Estimates, from a fitted model

For each compound: ML-estimated bandgap [electron volts]; ML-estimated isotropic shear modulus [GPa]
In<sub>4</sub>LaRbSe<sub>8</sub> = 1.91, 15.3
samarium oxide fluoride = 6.10, 65
Sc<sub>0.08</sub>Ga<sub>0.92</sub>N = 3.43, 99
Ba<sub>3</sub>Bi<sub>2</sub>Te<sub>0.59</sub>Mo<sub>0.41</sub>O<sub>9</sub> = 2.35, 40.1
Ag<sub>5</sub>As<sub>2</sub>RbS<sub>8</sub> = 1.99, 12.6
BeSnP2 = 1.63, 52
GdK<sub>3</sub>O<sub>12</sub>PV<sub>3</sub> = 2.52, 25.2
Br2Cl10CuSm2 = 2.20, 6.9
MoSe<sub>1.96</sub>S<sub>0.04</sub> = 1.48, 33.5
Cs2Si3(SbS5)2 = 2.73, 11.1
Er<sub>0.3</sub>Dy<sub>2.7</sub>Al<sub>0.5</sub>SiS<sub>7</sub> = 2.56, 35.3
Ag<sub>0.042</sub>Cu<sub>0.378</sub>Bi<sub>2</sub>Se<sub>3</sub> = 0.64, 16.7
V<sub>2</sub>Ca<sub>0.25</sub>Cu<sub>2.75</sub>O<sub>8</sub> = 1.94, 34.8
Sr<sub>8.007</sub>Ge<sub>2.043</sub>Bi<sub>7.949</sub>S<sub>0.06</sub>Se<sub>23.94</sub> = 0.71, 20.4
Sn<sub>0.7</sub>Ca<sub>0.3</sub>S = 1.27, 25.3
AsGaLu<sub>4</sub>S<sub>9</sub> = 2.25, 32.5
Zn0.79Ca0.21O = 3.48, 38.0
KOSe<sub>2</sub> = 2.12, 8.8
MgP<sub>2</sub>S<sub>10</sub>Ti<sub>2</sub> = 1.57, 15.3
In0.29Ga0.71As = 1.04, 39.2
AgSn<sub>0.1</sub>Sb<sub>0.9</sub>Se<sub>2</sub> = 0.86, 16.2
Li<sub>0.94</sub>Na<sub>0.06</sub>P = 1.58, 25.2
Cu<sub>2</sub>Zn<sub>0.35</sub>Mn<sub>0.65</sub>SnS<sub>4</sub> = 1.47, 25.8
RbAl3CdO6 = 4.75, 45.0